Approximate values: calculated results with some random noise added.

For the segregation energy per defect for a Σ11(113) grain boundary in Co with substitutional P at the loose site, the approximate LDA (VASP, mesh ang: 32) value is 0.09 eV.
System: the Rh Σ11(113) grain boundary with Si substituted at the tight site; functional: approximate r2SCAN; segregation energy per defect: 0.39 eV.
The approximate r2SCAN (Ansatz, on a learned potential's structure, mesh ang: 32) value of the segregation energy per defect for a Σ3(111) twin boundary in copper with oxygen replacing the host atom at the small-volume site in a 7-fold supercell is 0.24 eV.
Evaluating the segregation energy per defect for a Σ3(111) twin boundary in tungsten with sulfur replacing the host atom at the small-volume site in a 2-fold supercell with approximate r2SCAN (Ansatz, on a learned potential's structure, mesh ang: 24, spin orbit: True) gives about -2.21 eV.
